Estimated by a model fitted to DFT

| formula | theory | remark | work of separation [J/m²] |
|---|---|---|---|
| bcc W(110)/ScB2(0001) | estimated r²SCAN+rVV10 | - | 6.4 |
| Nb5Te4(100)/GdAlO3(001) | estimated r²SCAN+rVV10 | this method failed a lab check: work of separation | 0.6 |